Surrogate-model predictions for known or invented materials.

- NaSi4As5 [P21/m], (100) facet: ML-r2SCAN+rVV10 surface energy per unit area 0.32 J/m²
- tin (Sn) [I41/amd], Cu as a dilute alloying solute: ML-r²SCAN E_sol relative to the pure solute element 0.75 eV
- a-Sb9Te46Se45: ML-r²SCAN (remark: a learned potential made the glass) zero-frequency dielectric constant 28.1
- film of CaO2(001) on NaCl(100): ML-r2SCAN+rVV10 (remark: this method failed a lab check) ideal work of separation 0.31 J/m²
- film of Y3Ge4(001) on GdGaO3(100): ML-r2SCAN+rVV10 (remark: this method failed a lab check) ideal work of separation 1.75 J/m²
- WN on a Si(100) substrate: ML-r2SCAN with HSE06 band edges (remark: this method failed a lab check) barrier height Φ_Bn 0.39 eV
- plutonium tetrachloride (PuCl4) [I41/amd]: ML-r2SCAN+rVV10 and HSE06 low-frequency dielectric constant 9.4
- Si15H10GaBrF2N2 [P-1]: ML-r2SCAN+rVV10 effective mass of electrons 1.18 m₀